Estimated by a model fitted to DFT

formula, case, functional, energy barrier for diffusion (excluding formation) [eV]
β-Si3N4, Pd in interstitial configuration carrying total charge +2, ML-HSE06, 0.41